# Learned estimates of DFT results for known or invented materials

ML-DD-RSH-CAM run on As2SeTe2 (P21/c), Se on As's site (remark: further charges may be stable) finished: transition level above valence band (0/-1) = 0.70 eV
ML-HSE06 run on Ag3NbSe2S2 (Cmm2), interstitial H (remark: further charges may be stable) finished: transition level above valence band (0/-1) = 1.54 eV
ML-r²SCAN with HSE06 band edges run on LaBa2SbO6 (R-3, #148), Zr substituting for La (remark: further charges may be stable) finished: transition level above valence band (0/-1) = 4.70 eV
ML-HSE06 run on dizinc stannate (Cmmm, #65), Li substituting for Zn (remark: further charges may be stable) finished: transition level above valence band (0/-1) = 0.79 eV
ML-r²SCAN with HSE06 band edges run on Na3YO3 (I-43m), C on O's site (remark: further charges may be stable) finished: transition level above valence band (0/-1) = 3.48 eV
ML-HSE06 run on strontium dinitrate (Pa-3, #205), Pd substituting for Sr (remark: further charges may be stable) finished: transition level above valence band (0/-1) = 4.45 eV
ML-DD-RSH-CAM run on yttrium(III) oxide (C2/m, #12), N substituting for O (remark: further charges may be stable) finished: transition level above valence band (0/-1) = 3.02 eV
ML-r²SCAN with HSE06 band edges run on CaGeO3 (I41/a), N on O's site (remark: further charges may be stable) finished: transition level above valence band (0/-1) = 2.32 eV
ML-r²SCAN with HSE06 band edges run on Zn2SeS (R3m, #160), Li substituting for Zn (remark: further charges may be stable) finished: transition level above valence band (0/-1) = 0.11 eV
ML-HSE06 run on BaMo4O16P2 (I-42m, #121), N substituting for O (remark: further charges may be stable) finished: transition level above valence band (0/-1) = 1.88 eV
ML-HSE06 run on Co2I3O9 (P-1, #2), F substituting for O (remark: further charges may be stable) finished: transition level above valence band (0/-1) = 2.36 eV
ML-HSE06 run on arsenic(III) selenide (C2/m, #12), C substituting for As (remark: further charges may be stable) finished: transition level above valence band (0/-1) = 0.28 eV
ML-DD-RSH-CAM run on CaCdCl4 (Cmc21, #36), vacant Cl site (remark: further charges may be stable) finished: transition level above valence band (0/-1) = 5.60 eV
ML-r²SCAN with HSE06 band edges run on AgSbSeS (Pnma), S on Se's site (remark: further charges may be stable) finished: transition level above valence band (0/-1) = 1.48 eV
ML-r²SCAN+rVV10 with HSE06 band edges run on ZnMgSe2 (P-1, #2), Li substituting for Mg (remark: further charges may be stable) finished: transition level above valence band (0/-1) = 0.62 eV
ML-DD-RSH-CAM run on GaCdSbSe (R3m, #160), Li substituting for Cd (remark: further charges may be stable) finished: transition level above valence band (0/-1) = 0.00 eV
ML-HSE06 run on WS2 (P63/mmc), interstitial H (remark: further charges may be stable) finished: transition level above valence band (0/-1) = 1.36 eV
ML-DD-RSH-CAM run on C7H18N2O6 (P21, #4), Au substituting for C (remark: further charges may be stable) finished: transition level above valence band (0/-1) = 4.97 eV
ML-r²SCAN with HSE06 band edges run on lithium hexathiohypodiphosphate (P-3m1, #164), Cl substituting for S (remark: further charges may be stable) finished: transition level above valence band (0/-1) = 2.01 eV
ML-r²SCAN with HSE06 band edges run on lithium hexafluoroarsenate(V) (R-3, #148), interstitial H (remark: further charges may be stable) finished: transition level above valence band (0/-1) = 6.13 eV
ML-r²SCAN+rVV10 with HSE06 band edges run on Mg2P2Se6 (R-3, #148), N substituting for Se (remark: further charges may be stable) finished: transition level above valence band (0/-1) = 0.51 eV
ML-r²SCAN with HSE06 band edges run on AlRbS3 (P21/c, #14), interstitial H (remark: further charges may be stable) finished: transition level above valence band (0/-1) = 1.55 eV
ML-DD-RSH-CAM run on ScAgTeS (Cc, #9), Zr substituting for Sc (remark: further charges may be stable) finished: transition level above valence band (0/-1) = 1.67 eV
ML-r²SCAN+rVV10 with HSE06 band edges run on GaCuLa2Se5 (Cmc21, #36), P substituting for Se (remark: further charges may be stable) finished: transition level above valence band (0/-1) = 0.55 eV